Output of a DFT surrogate for known or invented materials (not first-principles results):

[ML-r2SCAN+rVV10 with HSE06 band edges] 1L-BiOBr on a NbC(100) electrode (remark: this method failed a lab check): Schottky barrier Φn = -0.6 eV